* Ho6B3Ir16Pt8 (Amm2): ML-r2SCAN real permittivity ε′ at 633 nm -4.0
* Y2Ni3PdAl4 (P-4m2): ML-r2SCAN real permittivity ε′ at 633 nm -6.5